Surrogate-model predictions for possibly hypothetical materials:

a (0001)-oriented rhombohedral ZrHf2Co9 surface [R-3m, no. 166] was studied in ML-RPBE, where its nitrogen adsorption energy calculated with the RPBE functional equals -1.16 eV.
the orthorhombic BaTiO3(100)/Ba2PdF6(100) interface, fit 2 was studied in ML-r²SCAN+rVV10 (remark: this method failed a lab check), where its work per unit area to separate the interface into two free surfaces equals 1.30 J m⁻².
Within ML-DFT (r2SCAN), amorphous Sn75Ga18In7 oxide (remark: a learned potential made the glass) is found to have a static relative permittivity εr of 14.3.
Within ML-r²SCAN+U, orthorhombic GaTi3O6 [Pna2_1, no. 33] is found to have an electron effective mass of 4.8 mₑ.
Within ML-DFT (r2SCAN), TiB2 on 4H-SiC(0001) is found to have an interfacial energy of 1.49 J m⁻².
monoclinic calcium molybdate [P2/c, no. 13] was studied in ML-DFT (r2SCAN), where its ion-clamped dielectric constant equals 4.21.
hexagonal Sn7P3 [P6_3mc, no. 186] was studied in ML-DFT (r2SCAN), where its bulk modulus B0 equals 44.7 GPa.
Ca2SnO4(010) deposited on SrBi2O4(100) was studied in ML-r²SCAN+rVV10 with HSE06 band edges, where its valence band offset (Ca2SnO4 relative to SrBi2O4) equals -0.79 eV.
the Ga0.4375In0.5625As/Al0.375Ga0.625As0.625Sb0.375 heterojunction, coherently strained to (001)-oriented InP was studied in ML-HSE06 + spin-orbit coupling (remark: this method failed a lab check), where its conduction band offset (Al0.375Ga0.625As0.625Sb0.375 relative to In0.5625Ga0.4375As) equals 0.75 eV.
The (10-2) surface of Sc2Ta3Ge4 [P21/c] was studied in ML-DFT (r2SCAN), where its surface energy per unit area equals 1.96 J m⁻².
W79Pd15Cu6 metallic glass was studied in ML-DFT (r2SCAN) (remark: a learned potential made the glass; the modulus is about 15% above a fully relaxed glass's), where its elastic modulus (E) equals 193 GPa.
Within ML-DFT (r2SCAN), the (110) surface of Ba2ZnIn3 [Cm] is found to have a vacuum work function of 2.62 eV.
Within an ML model of the study of adsorption in HSE06 (starting from r²SCAN's structures), a (001)-oriented monoclinic NbCr6Ni2AgTe11 surface [P2_1/m, no. 11] is found to have a hydrogen adsorption energy calculated with the HSE06 hybrid functional of 0.18 eV.
Within ML-DFT (r2SCAN), the neutral V_Cu defect in orthorhombic Ho2CuS [Cmcm, no. 63] (copper chemical potential at its upper limit) is found to have an E_f of 0.98 eV.
Within ML-DFT (r2SCAN), hexagonal Mg15Al9Ga6Co2 [P-6m2, no. 187] is found to have a predicted band-gap energy of 0.00 eV.
The neutral V_N defect in rhombohedral ThHfY2N4 [R3m, no. 160] (nitrogen chemical potential at its upper limit) was studied in ML-DFT (r2SCAN), where its E_f equals 4.33 eV.